Mn₄Mg₅O₁₁ (P2/c) / ML-HSEsol / ΔH_f: -2.45 eV/atom